Neither calculated nor measured, every value below is a machine-learned model's estimate of what the named method would find. Some random noise has been added.

The table lists the ML-predicted DFT-HSE06 binding energy for neutral pair from neutral constituents (isolated defects minus complex) for Li_Si–Li_Si in Si as 2.5 eV.
With ML-predicted DFT-HSE06, the binding energy (positive if they attract) (between neutral defects) for the complex formed by substitutional P on the As site and an interstitial Ni atom in CuAu-I ordered InGaAs<sub>2</sub> (P-4m2, alloy in an ordered configuration) is 0.1 eV.
Note on the complex formed by a substitutional strontium atom and a substitutional titanium atom (SrSi–TiSi) in diamond cubic Si: pair binding energy (positive = bound) for neutral pair from neutral constituents with ML-predicted DFT-HSE06 is 2.72 eV.
In the ML-predicted DFT-r2SCAN description of the tin-on-Si substitution at the Ni3Ge/Si (110) interface (remark: an idealized interface), the best-site segregation energy is about -0.44 eV.
For a system consisting of vanadium at an interstitial site at the interface that Si (001) forms with Cr (remark: an idealized interface), the ML-predicted DFT-r2SCAN segregation energy (dopant energy at the best interface site minus that inside the semiconductor) is -2.5 eV.
For the energy of segregation (dopant at the optimal interface site minus dopant in the semiconductor) of fluorine at an interstitial site at the ZrGe2/SiGe (001) interface (remark: an idealized interface), ML-predicted DFT-r2SCAN yields -1.3 eV.
The complex binding energy (neutral defects, isolated defects minus complex) for the Ni–O complex (Ni_{i}–O_{Ge}) in Ge, according to ML-predicted DFT-HSE06, is 1.80 eV.
With ML-predicted DFT-r2SCAN, the dopant segregation energy for one phosphorus atom in place of a host Si atom at the buried interface of HfSn-covered SiGe (110) (remark: an idealized interface) is about -1.7 eV.
The ML-predicted DFT-HSE06 result for the binding energy (neutral pair from neutral constituents, positive = bound) of P on O's site next to interstitial N in monoclinic HfO2 (P21/c) is 3.82 eV.
For an O atom occupying a Ge lattice site next to an As atom occupying a Si lattice site in zinc-blende SiGe (an ordered alloy), the binding energy (positive if they attract) (between neutral defects) at the ML-predicted DFT-HSE06 level of theory is 0.99 eV.
According to ML-predicted DFT-HSE06, the binding energy (positive if they attract) (between neutral defects) for a substitutional O impurity at the N site neighboring F at an interstitial site (O_{N}–F_{i}) in h-BN equals 4.5 eV.
ML-predicted DFT-HSE06 puts the association energy (positive if bound) for neutral defects for a Nb<sub>i</sub>-Cl<sub>Si</sub> pair in diamond cubic silicon at 1.7 eV.
The value we adopt for the ML-predicted r2SCAN+rVV10 relaxed work of separation (impurity left on the energetically preferred surface) of the Bi (0001)/B-terminated CuAl2-type W2B (001) boundary decorated with an amount of sulfur equivalent to 2.43 ML (remark: this method has passed no lab check, and failed one on pairs that react) is about 0.3 J/m2.
For reference, the ML-predicted DFT-HSE06 binding energy (isolated defects minus complex) for neutral defects for a pair made of manganese in an interstitial position and vanadium in an interstitial position in GaN is 1.88 eV.
The segregation energy (best interface site versus semiconductor bulk, negative values favour pile-up) for oxygen at an interstitial site where YSb meets Si (111) (remark: an idealized interface), according to ML-predicted DFT-r2SCAN, is -1.2 eV.
